Machine-learning estimates, not calculations

bct In (001) on a SiO₂ (001) [P4₁2₁2] substrate was studied in ML-predicted r²SCAN+rVV10 (remark: this method failed a lab check: work of separation), where its work of interfacial separation equals 1.1 J/m^2. D8m W₅Si₃ (100) on a face-centered cubic Pd (111) substrate was studied in ML-predicted r²SCAN+rVV10, where its work of interfacial separation equals 4.01 J/m^2. Within ML-predicted r²SCAN+rVV10, the ZnGa₂O₄ (001)/Au (111) interface (remark: this method failed a lab check: a work of adhesion's change between two substrates) is found to have a work of separation (WoS) of 1.03 J/m^2. tetragonal TaMoN (001) on a tetragonal Nb₃B₂ (110) substrate was studied in ML-predicted r²SCAN+rVV10, where its work of interfacial separation equals 3.18 J/m^2. rhombohedral NiS (11-20) on a tetragonal Sn (100) substrate was studied in ML-predicted r²SCAN+rVV10, where its work of interfacial separation equals 1.15 J/m^2. tetragonal Mo₂B (101) on a MgCu2-type HfMo₂ (100) substrate was studied in ML-predicted r²SCAN+rVV10, where its work of interfacial separation equals 5.05 J/m^2. cubic HgF₂ (110) on a monoclinic Cu₂SiSe₃ (010) substrate was studied in ML-predicted r²SCAN+rVV10, where its work of interfacial separation equals 1.81 J/m^2. Within ML-predicted r²SCAN+rVV10, P6/mmm AlB2(10-11) on Pm-3m TbHg(110) is found to have a work of interfacial separation of 2.36 J/m^2. Within ML-predicted r²SCAN+rVV10, Cmcm TaB(010) on P43212 Y2Ge2O7(001) (remark: this method failed a lab check: work of separation) is found to have a work of interfacial separation of 2.7 J/m^2. Within ML-predicted r²SCAN+rVV10, face-centered cubic Rh (110) on a tetragonal HgCdTe₂ (112) [zincblende (110)] substrate (remark: this method failed a lab check: work of separation) is found to have a work of interfacial separation of 2.4 J/m^2. the Mo₂C (111)/Ca (001) interface was studied in ML-predicted r²SCAN+rVV10 (remark: this method has passed no lab check, and failed one on pairs that react), where its work of separation (WoS) equals 2.25 J/m^2. La(001) on CaMoO4(112) (scheelite structure) was studied in ML-predicted r²SCAN+rVV10 (remark: this method failed a lab check: a work of adhesion's change between two substrates), where its work of separation (WoS) equals 1.7 J/m^2. Within ML-predicted r²SCAN+rVV10, Im-3m Cs(110) on P63/mmc Ti3SiC2(0001) is found to have a work of interfacial separation of 1.14 J/m^2. Fd-3m LuIr2(111) on Pnnm CuSe2(101) was studied in ML-predicted r²SCAN+rVV10, where its work of interfacial separation equals 3.36 J/m^2. Pbam Ca2SnO4(010) on P63/mmc CuScO2(10-10) was studied in ML-predicted r²SCAN+rVV10, where its work of interfacial separation equals 1.5 J/m^2. Within ML-predicted r²SCAN+rVV10, face-centered cubic Al (111) on a rhombohedral Sb₂TeSe₂ (0001) substrate (remark: this method failed a lab check: work of separation) is found to have a work of interfacial separation of 0.45 J/m^2. MAX-phase V₂GaC (0001) on a cubic RbBr (100) substrate was studied in ML-predicted r²SCAN+rVV10 (remark: this method failed a lab check: work of separation), where its work of interfacial separation equals 0.53 J/m^2. Within ML-predicted r²SCAN+rVV10, 3C-Ag (110) on a tetragonal ZnSnP₂ (110) substrate (remark: this method failed a lab check: work of separation) is found to have a work of interfacial separation of 1.47 J/m^2. Within ML-predicted r²SCAN+rVV10, tetragonal BaSrTi₂O₆ (110) [perovskite (100)] on a tetragonal Sr₂TiO₄ (001) substrate is found to have a work of interfacial separation of 2.97 J/m^2. tetragonal TiAl (001) on a pyrite CuS₂ (110) substrate was studied in ML-predicted r²SCAN+rVV10, where its work of interfacial separation equals 5.49 J/m^2. Within ML-predicted r²SCAN+rVV10, tetragonal W₂B (101) on a cubic HoTl (110) substrate is found to have a work of interfacial separation of 3.51 J/m^2. face-centered cubic Pt (110) on an orthorhombic Cu₂ZnSiS₄ (010) substrate was studied in ML-predicted r²SCAN+rVV10 (remark: this method failed a lab check: work of separation), where its work of interfacial separation equals 1.72 J/m^2. Within ML-predicted r²SCAN+rVV10, Pnma NdRhO3(100) on P-43m Cu3VSe4(110) is found to have a work of interfacial separation of 1.29 J/m^2. α-Tl (10-10) on a cubic HoTl (110) substrate was studied in ML-predicted r²SCAN+rVV10, where its work of interfacial separation equals 1.27 J/m^2.